# Neural-network predictions for materials that may not exist

SnFeF3 (R3m); ML-DFT (r2SCAN); electronic part of the relative permittivity at the r²SCAN level: 3.82
Hf₂ZrO₆ (P4₂/mnm, tetragonal); ML-hybrid DFT (HSE06); high-frequency relative permittivity: 4.14
Ga2TeSe (R3m); ML-DFT (r2SCAN); electronic part of the relative permittivity at the r²SCAN level: 7.88
CaLaLiF₆ (C2/m, monoclinic); ML-hybrid DFT (HSE06); high-frequency relative permittivity: 2.21
ZnCuWSO₈ (P1, triclinic); ML-hybrid DFT (HSE06); high-frequency relative permittivity: 3.55
BaRuO₄ (I4₁/amd, tetragonal); ML-r2SCAN and HSE06; high-frequency relative permittivity: 3.26
SrYAgTe₂S (Cmcm, orthorhombic); ML-r2SCAN and r2SCAN+rVV10; high-frequency relative permittivity: 7.68
NaI (P63mc); ML-hybrid DFT (HSE06); high-frequency relative permittivity: 2.70
B₄H₆Mn₂I₆ (P2₁/c, monoclinic); ML-r2SCAN+U+rVV10 and HSE06; high-frequency relative permittivity: 3.65
C₄H₈BrNO₂ (P2₁2₁2₁, orthorhombic); ML-hybrid DFT (HSE06); high-frequency relative permittivity: 2.56
CaSc2O4 (Imma); ML-DFT (r2SCAN); electronic part of the relative permittivity at the r²SCAN level: 3.97
Tl₂ZnTe₂ (Ibam, orthorhombic); ML-r2SCAN+rVV10 and PBEsol+U; high-frequency relative permittivity: 12.9
ZnCd(CO3)2 (R-3); ML-DFT (r2SCAN); electronic part of the relative permittivity at the r²SCAN level: 3.20
BaCa3TiAs4 (P-43n); ML-r2SCANh; high-frequency relative permittivity: 7.77
Zn2CdO3 (P-3m1); ML-r2SCAN0; high-frequency relative permittivity: 4.54
RbZn(HSeO₃)₂Br (P2/c, monoclinic); ML-DFT (r2SCAN); high-frequency relative permittivity: 2.90